formula  space group  case  theory  remark  result
tetragonal FeF2 (110)/orthorhombic FeSe2 (101) heterointerface  -  -  ML-r2SCAN+rVV10 with HSE06 band edges  -  valence-band offset (film minus the substrate) -0.62 eV
Sc3FeC4/Si (001) stack  -  -  ML-r²SCAN  -  interface energy 0.39 J m-2
NiAs2/α-Ga2O3 (0001) stack  -  -  ML-r2SCAN with HSE06 band edges  this method failed a lab check  electron barrier height 1.91 eV
CsTa10InSi17Sb2W17  No. 99  -  ML-r²SCAN  -  elastic shear modulus 60 GPa
Na2GeSe3  C2/m  neutral Se vacancy, Se-rich  ML-r2SCAN+rVV10  -  ΔEf 1.24 eV
Y2Pt2O7  Fd-3m  Sr on Y's site  an ML model of the study of a defect (r2SCAN, against HSE06's band edges, with one trapped carrier's self-interaction removed)  further charges may be stable  defect formation energy at mid-gap under the most favorable growth conditions 0.43 eV
AlAgMg  No. 74  (103)-oriented surface  ML-r²SCAN  -  workfunction 4.09 eV
RhCuCs6SO9F2  No. 62  -  ML-r²SCAN  without LO-TO splitting  highest-frequency Γ mode without LO–TO splitting 1108 cm-1
AgMgAcAs2  No. 156  vacancy on the Ac sublattice  ML-r2SCAN with HSE06 band edges  further charges may be stable  (-/0) level relative to the valence band maximum 0.04 eV
Cu3SbNi3S  R3m  (10-11) surface  ML-r²SCAN  -  γ_surf 0.86 J m-2
Mn2RbI5  No. 14  -  ML-r²SCAN  -  isotope-pure κph at T = 300 K, averaged over directions (BTE, r2SCAN) 0.35 W/m·K
Ti64B36 amorphous alloy (at.%)  -  -  ML-r²SCAN  a learned potential made the glass; the modulus is about 15% above a fully relaxed glass's  Young's modulus 177 GPa
Cu2LiFrH4  No. 23  -  ML-r2SCAN+rVV10  -  effective mass of electrons 0.57 mₑ
W4Y3C5  No. 2  neutral vacancy on the C sublattice, carbon-rich environment  ML-r²SCAN  -  ΔEf 1.76 eV
aluminum (Al)  No. 217  dilute solid solution of copper  ML-r²SCAN  -  heat of solution with respect to the pure elemental solute -0.07 eV
Nb3CuNi2Ge3Rh3  I-4m2  -  ML-r²SCAN  -  unscreened plasma frequency 2.10 eV
triiron tetraselenide (Fe3Se4)  No. 80  -  ML-r²SCAN  -  electronic dielectric constant 12.0
AlBe2SbTe2  No. 9  -  ML-r2SCAN+rVV10  -  hole effective mass 0.42 mₑ
CuIr2Sc3  No. 12  -  ML-r²SCAN  -  elastic shear modulus 54 GPa
AlMn9Y3Ge3O4  No. 6  -  ML-r²SCAN  -  elastic shear modulus 52 GPa
CaBaCs2I6  No. 139  -  ML-r2SCAN+rVV10  -  effective mass of electrons 0.70 mₑ
YBi3O6  No. 148  Y-on-Bi antisite, optimal growth conditions for forming the defect  ML-r2SCAN with HSE06 band edges  further charges may be stable  defect formation energy at mid-gap 0.20 eV
bilayer TaReSe4  -  -  ML-r2SCAN+rVV10  this method failed a lab check  W_sep 0.350 J m-2
junction between In0.6875Ga0.3125As0.1875P0.8125 and Cd0.3125Mg0.6875S0.4375Se0.5625 (substrate: Zn0.375Cd0.625Se(001))  -  -  ML-HSE06 with spin–orbit coupling  this method failed a lab check  valence-band offset (first layer minus the second layer) 1.32 eV
Ga7BN8  No. 8  Ir substitutional on Ga  ML-r2SCAN with HSE06 band edges  further charges may be stable  (0/+) level relative to the valence band maximum 1.60 eV
CuS on GaN(000-1)  -  -  ML-r²SCAN  -  interface energy 1.38 J m-2
Pbcn FeAl3Si2(001) on P63/mmc InSe(0001)  -  -  ML-r2SCAN+rVV10 with HSE06 band edges  this method failed a lab check  electron barrier height 0.14 eV
Zn2CuMg4  No. 166  (11-20)-oriented surface  an ML model of the study of adsorption in HSE06+D4 (starting from r2SCAN's structures)  -  adsorption energy E_ads of OH calculated using HSE06 with the D4 dispersion correction -1.70 eV
HgLiNaO2  No. 129  -  ML-r²SCAN  without LO-TO splitting  highest-frequency Γ mode without LO–TO splitting 670 cm-1
rhombohedral Al2O3 (0001)/cubic SnF3 (100) heterointerface  -  -  ML-r2SCAN+rVV10 with HSE06 band edges  -  valence-band offset (film minus the substrate) -0.34 eV
hexagonal Pt2Ge (11-21)/hexagonal NaO (10-10)  -  -  ML-r2SCAN+rVV10 with HSE06 band edges  this method failed a lab check  electron barrier height 1.96 eV
AuLaBaSeS2  No. 63  Pt substitutional on La  ML-r2SCAN+rVV10 with HSE06 band edges  further charges may be stable  (0/+) level relative to the valence band maximum 0.45 eV